Surrogate-model predictions

estimated hybrid DFT (HSE06) run on 4H-carborundum (space group P63mc), O_C-La_C (remark: shallow levels aren't counted) finished: transition level above valence band (+2/+1) = 1.19 eV
ML-predicted hybrid DFT (HSE06) run on hafnium dioxide (space group Pca21), Zr_Hf-Mo_Hf (remark: shallow levels aren't counted) finished: transition level above valence band (-1/-2) = 5.18 eV